Throughout this document, values are a machine-learned model's estimates of what the named functional would produce, not calculations or measurements. Some random noise has been added.

The surrogate HSE06 functional places the pair binding strength (energy by which the neutral pair lies below its separate neutral constituents) for the W_Ge substitutional defect paired with vanadium at a site normally held by Ge at nearest-neighbour distance in SiGe, ordered as zinc blende (the real alloy is random) at 1.32 eV.
The surrogate HSE06 result for the total neutral-cluster binding energy of a dopant-vacancy complex of composition Be4V in Si is 5.7 eV.
If surrogate HSE06 is used for the complex formed when an extra vanadium atom between lattice sites joins a vacancy with four Te on neighbouring lattice sites in Si (Fd-3m), the resulting incremental binding energy (separate cluster and interstitial minus the combined complex, all neutral) is 0.07 eV.
In surrogate HSE06, the pair stabilization energy (energy saved by combining two neutral defects into a neutral complex) associated with the nearest-neighbour configuration of Fe occupying one Ge site and Y occupying one Ge site in SiGe (F-43m) is 1.4 eV.
